Learned estimates of DFT results for possibly hypothetical materials (not calculations)

| Crystal | Method | Result |
|---|---|---|
| R-3m LiCoO2(10-14) on Pnma ScAlO3(100), fit 2 | ML-r2SCAN+rVV10 with HSE06 band edges | valence band offset ΔE_v (positive if lower in ScAlO3) 1.39 eV |
| CaTe(100)/trigonal Si3N4(10-10) interface, lattice match 2 | ML-r2SCAN+rVV10 with HSE06 band edges | valence band offset ΔE_v (positive if lower in Si3N4) 1.93 eV |
| Fm-3m Rb2S(111) on P63/mmc CuAlO2(10-10), fit 2 | ML-r2SCAN+rVV10 with HSE06 band edges | valence band offset ΔE_v (positive if lower in CuAlO2) 2.00 eV |
| K2PdCl4(001)/SnO2(100) interface | ML-r2SCAN+rVV10 with HSE06 band edges | valence band offset ΔE_v (positive if lower in SnO2) 2.71 eV |
| trigonal SiO2(10-10)/SrMg2Sb2(10-11) interface | ML-r2SCAN+rVV10 with HSE06 band edges | valence band offset ΔE_v (positive if lower in SrMg2Sb2) -4.58 eV |
| AlGaN2(100) [wurtzite (11-20)]/Si(100) interface | ML-r2SCAN+rVV10 with HSE06 band edges | valence band offset ΔE_v (positive if lower in Si) -2.30 eV |
| Na2S(111)/KMgF3(100) interface | ML-r2SCAN+rVV10 with HSE06 band edges | valence band offset ΔE_v (positive if lower in KMgF3) 4.28 eV |
| CdGeAs2(101)/Bi4Te3(10-11) interface | ML-r2SCAN+rVV10 with HSE06 band edges | valence band offset ΔE_v (positive if lower in Bi4Te3) -0.32 eV |
| AlN(10-10)/Ca3WO6(001) interface | ML-r2SCAN+rVV10 with HSE06 band edges | valence band offset ΔE_v (positive if lower in Ca3WO6) 1.51 eV |
| CaCd2P2(10-11)/InGaAs2(112) [zincblende (110)] interface | ML-r2SCAN+rVV10 with HSE06 band edges | valence band offset ΔE_v (positive if lower in InGaAs2) -0.05 eV |
| orthorhombic CaSnO3(001)/BeSe(110) interface | ML-r2SCAN+rVV10 with HSE06 band edges | valence band offset ΔE_v (positive if lower in BeSe) -2.82 eV |
| Pmn21 Cu2CdGeS4(110) on P-4m2 Ga2AsP(100) [zincblende (110)] | ML-r2SCAN+rVV10 with HSE06 band edges | valence band offset ΔE_v (positive if lower in Ga2AsP) -0.43 eV |